## GdTaTe4 (space group Pnna), interstitial Te, in the growth that favours it most
ML-r2SCAN with HSE06 band edges results
remark: further charges may be stable
formation energy for EF in the middle of the band gap: 1.56 eV

## titanium disulfide (space group P-3m1), point defect Nb(Ti), under the most favorable growth conditions for the defect
ML-r2SCAN+rVV10 with HSE06 band edges results
remark: further charges may be stable
formation energy for EF in the middle of the band gap: 0.30 eV

## Ca₂TaCrCuAsO₁₀ (space group P-1), point defect Ca(Ta), under the most favorable growth conditions for the defect
ML-r2SCAN with HSE06 band edges results
remark: further charges may be stable
formation energy for EF in the middle of the band gap: 3.00 eV

## CaHg₃Se₄ (space group I-42m), point defect Hg(Se), under the most favorable growth conditions for the defect
ML-r2SCAN with HSE06 band edges results
remark: further charges may be stable
formation energy for EF in the middle of the band gap: 0.27 eV